Estimates, from a fitted model

Columns: ML-estimated thermal conductivity [W/(m K)]; ML-estimated characteristic Debye temperature [K]
Sr(AgO)2 is 1.4, 238
Ta2NiS6 (space group C2/m) is 8, 257
CeBiS3 is 0.73, 234
CsYMo2S8 is 1.4, 190
MnGa3 is 15, 357
NaHg2NO5 is 1.1, 185
Ce0.7Ho0.3 is 7.8, 136
TaRuNi is 16, 355
Cs2Be2Si6O15 is 2.4, 497
Rb2In2Bi3 is 1.6, 117
Hf2GeN4 is 5.4, 418
In5O15Sr3Y3 is 2.5, 432
NdHo3Ti3O12 is 1.6, 490
Pr2TeO5 (space group C2/c) is 1.7, 315
Sr7Ta2Mo3O21 is 1.2, 369
Ag3Bi2Br9 is 0.24, 117
Ca2FeP3 is 3.2, 397
rubidium strontium fluoride is 2.4, 295
Be0.2Cd0.8Te is 1.8, 175
Ge0.7Sn0.3 is 7.8, 290
Tb4HoGaGe4O17 is 2.4, 436
Rb3Bi2I6Cl3 is 0.24, 122
Pr3Te(ClO2)3 is 1.4, 325
Sm2GeO5 is 2.9, 385